Predictions of a model fitted to DFT for possibly hypothetical materials (not calculations):

[ML-r2SCAN meta-GGA] HgZnSe2 in R3m, neutral Hg vacancy, Hg-rich: E_f = 1.57 eV